Formula & Space group & Method & Product of resistivity and electron mean free path along the most favourable axis [×10⁻¹⁶ Ω m²] \\
\hline
Hf6Ir5Cu & P-3m1 & ML-r2SCAN meta-GGA & 12.3 \\
Pd7Zn2SiP2 & I4/mmm & ML-r2SCAN meta-GGA & 14.0 \\